Estimated by a model fitted to DFT

## diamond-cubic Ge (Fd-3m), Pd on Ge's site next to interstitial H
surrogate HSE06 results
binding energy (positive if they attract) (Fermi level at the valence band's top): 0.89 eV

## rhombohedral perovskite LaAlO3, C_O-Y_La associate
surrogate HSE06 results
binding energy (positive if they attract) (C_O(+6) + Y_La(0) → C_O–Y_La(+6)): 0.24 eV

## SnO (#129), diffusion of the S_O-V_O complex, tetragonal, q=0
estimated HSE06 results
migration barrier: 2.26 eV

## zincblende GaAs, O_As-N_i associate
ML-predicted HSE06 results
remark: shallow levels aren't counted
transition level above valence band (+1/0): 0.02 eV

## hexagonal BN, B_N-F_i associate
surrogate HSE06 results
remark: shallow levels aren't counted
transition level above valence band (0/-1): 2.79 eV

## zinc-blende GaSb (F-43m), Hf on Ga's site next to interstitial Ga
surrogate HSE06 results
remark: shallow levels aren't counted
transition level above valence band (+2/0): 0.59 eV

## α-Al2O3 (#167), Ca_Al-Be_i associate
ML-HSE06 results
remark: shallow levels aren't counted
transition level above valence band (+1/-1): 6.35 eV

## CuAu-I ordered InGaAs2 (#115), Mg_Ga-Co_i associate, an ordered alloy
ML-predicted HSE06 results
binding energy (positive if they attract) (Fermi level at mid-gap): 0.51 eV

## ferroelectric orthorhombic HfO2, La_Hf-V_Hf associate
estimated HSE06 results
binding energy (positive if they attract) (La_Hf(-1) + v_Hf(-2) → La_Hf–v_Hf(-3)): 0.44 eV

## zincblende CdTe (#216), N_Te-Fe_i associate
estimated HSE06 results
remark: shallow levels aren't counted
transition level above valence band (+1/0): 0.86 eV

## bixbyite In2O3, S_O-Zr_In associate
estimated HSE06 results
binding energy (positive if they attract) (S_O(+6) + Zr_In(+1) → S_O–Zr_In(+7)): -1.63 eV

## β-Si3N4 (#176), Al_Si-O_i associate
ML-predicted HSE06 results
binding energy (positive if they attract) (Fermi level at the conduction band's bottom): -0.82 eV

## α-quartz SiO2 (#154), Ag_Si-P_Si associate
ML-HSE06 results
binding energy (positive if they attract) (Fermi level at mid-gap): 2.76 eV

## ZB InP, Ga_P-N_i associate
surrogate HSE06 results
remark: shallow levels aren't counted
transition level above valence band (+3/+1): 0.22 eV

## 4H-SiC, B_C-Bi_C associate
estimated HSE06 results
binding energy (positive if they attract) (B_C(-1) + Bi_C(-1) → B_C–Bi_C(-2)): 0.01 eV

## ZnSe (#216), tungsten diffusing interstitially, zinc-blende, q=+1
surrogate r2SCAN results
migration barrier: 0.96 eV

## InGaZnO4 (#10), titanium diffusing interstitially, ordered crystalline, q=+2
ML-r2SCAN results
migration barrier: 1.1 eV

## WS2 (#194), rhenium diffusing interstitially, bulk 2H, q=+3
ML-r2SCAN results
migration barrier: 1.47 eV

## cubic Y2O3, Cl_O-Fe_Y associate
ML-estimated HSE06 results
binding energy (positive if they attract) (Cl_O(0) + Fe_Y(-2) → Cl_O–Fe_Y(-2)): 1.39 eV

## w-AlN, C_N-Fe_Al associate
ML-estimated HSE06 results
binding energy (positive if they attract) (C_N(0) + Fe_Al(0) → C_N–Fe_Al(0)): 0.88 eV

## NiSi (Pnma), Zn migration by the vacancy mechanism, orthorhombic, on Si's site, paired with a vacancy of Si
ML-r2SCAN results
migration barrier: 1.7 eV

## hexagonal La2O3 (#164), S_O-V_O associate
estimated HSE06 results
binding energy (positive if they attract) (S_O(-1) + v_O(-2) → S_O–v_O(-3)): 0.3 eV

## HfSiO4 (#141), Be_Si-Ni_Si associate
surrogate HSE06 results
binding energy (positive if they attract) (Be_Si(-2) + Ni_Si(-1) → Be_Si–Ni_Si(-3)): -0.33 eV

## cubic diamond (C), In_C-H_i associate
estimated HSE06 results
binding energy (positive if they attract) (In_C(-1) + H_i(0) → In_C–H_i(-1)): -0.05 eV